Surrogate-model predictions

Ba2ZrO4(110) deposited on YScO3(110); surrogate r2SCAN+rVV10; work of separation 1.54 J/m²
β-W(111) deposited on LaMg2(111); surrogate r2SCAN+rVV10; work of separation 3.43 J/m²
Y3Ge5(001) deposited on Cr(100); surrogate r2SCAN+rVV10; work of separation 3.16 J/m²
I41/a BaMoO4(101) on Pca21 HfO2(110); surrogate r2SCAN+rVV10; work of separation 1.32 J/m²
ZnSb(010) deposited on SrCN2(11-20); surrogate r2SCAN+rVV10; work of separation 0.54 J/m²
VTc(110) deposited on Al(110); surrogate r2SCAN+rVV10; work of separation 3.78 J/m²
Pd3S(001) deposited on HfW2(110); surrogate r2SCAN+rVV10; work of separation 4.76 J/m²
HfRu(110) deposited on ErNiSb(110); surrogate r2SCAN+rVV10 (remark: this method failed a lab check: work of separation); work of separation 3.31 J/m²
P6/mmm YGa2(10-11) on Fm-3m Al(111); surrogate r2SCAN+rVV10; work of separation 1.79 J/m²
PbZrO3(001) deposited on CdSnP2(100); surrogate r2SCAN+rVV10; work of separation 0.67 J/m²
LaOF(101) deposited on YVO4(100); surrogate r2SCAN+rVV10; work of separation 0.98 J/m²
Co2MnGe(111) deposited on Ni3Ge(100); surrogate r2SCAN+rVV10; work of separation 4.85 J/m²
Ta(110) deposited on BeSiN2(100); surrogate r2SCAN+rVV10 (remark: this method failed a lab check: work of separation); work of separation 3.26 J/m²
cubic TaN(100) deposited on CuS(0001); surrogate r2SCAN+rVV10; work of separation 2.29 J/m²
Nb4AlC3(0001) deposited on KDyS2(0001); surrogate r2SCAN+rVV10 (remark: this method failed a lab check: work of separation); work of separation 0.4 J/m²
Pbam Ca2SnO4(010) on P42/mnm MnF2(100); surrogate r2SCAN+rVV10; work of separation 1.21 J/m²
NbAs(101) deposited on Sb2TeSe2(0001); surrogate r2SCAN+rVV10 (remark: this method failed a lab check: work of separation); work of separation 0.99 J/m²
Si-terminated FeSi-type CoSi(111)–CuPd(110) interface; surrogate r2SCAN+rVV10 (remark: this method has passed no lab check, and failed one on pairs that react); work of separation 3.55 J/m²
Ir(100) deposited on W2C(111); surrogate r2SCAN+rVV10; work of separation 5.56 J/m²
Pm-3m LaCd(111) on P63mc MoN(11-20); surrogate r2SCAN+rVV10; work of separation 2.98 J/m²
TiRe(110) deposited on Ta6S(10-1); surrogate r2SCAN+rVV10; work of separation 4.57 J/m²
CuAl2(110) deposited on monoclinic HfO2(10-1); surrogate r2SCAN+rVV10 (remark: this method failed a lab check: work of separation); work of separation 1.3 J/m²
Sn(101) deposited on Hf(10-10); surrogate r2SCAN+rVV10; work of separation 2.89 J/m²
NbAs(101) deposited on Ba3Nb2O8(0001); surrogate r2SCAN+rVV10 (remark: this method failed a lab check: work of separation); work of separation 0.35 J/m²
P4/mmm TiAlN2(001) [rock salt (100)] on I41md TaP(001); surrogate r2SCAN+rVV10; work of separation 3.28 J/m²
ZrPtGe(001) deposited on V3Sn(111); surrogate r2SCAN+rVV10; work of separation 4.19 J/m²
Pm-3n V3Ge(100) on P-6m2 ZrTe(10-10); surrogate r2SCAN+rVV10; work of separation 1.47 J/m²
NiAs(10-11) deposited on Mg(0001); surrogate r2SCAN+rVV10; work of separation 1.98 J/m²
Ru7B3(0001) deposited on Cr(111); surrogate r2SCAN+rVV10; work of separation 5.25 J/m²
MoP(10-11) deposited on Cu2SnTe3(010); surrogate r2SCAN+rVV10; work of separation 1.75 J/m²
Al(111) deposited on hexagonal Co(10-11); surrogate r2SCAN+rVV10; work of separation 4.13 J/m²
PdCoO2(0001) deposited on LaS(100); surrogate r2SCAN+rVV10; work of separation 4.41 J/m²